Compound	Symmetry	Functional	Remark	Result
Ba3Nb2Bi4O14	R3	ML-r2SCAN	-	average electron effective mass 1.33 m_0
Ru2TiSi	Fm-3m	ML-HSE06	-	high-frequency relative permittivity 21.6
La2TeS2	P-3m1	ML-r2SCAN+rVV10	-	ΔHf -2.34 eV atom⁻¹
non-crystalline Fe83B6P11 (at.%)	-	ML-r2SCAN	a learned potential made the glass	formation energy relative to the pure elements -0.02 eV atom⁻¹